Surrogate-model predictions

Calculations on As on Hf's site next to interstitial N in monoclinic HfO2 [P21/c] with ML-estimated HSE yield a binding energy (positive if they attract) (As_Hf(+1) + N_i(+2) → As_Hf–N_i(+3)) of 0.4 eV.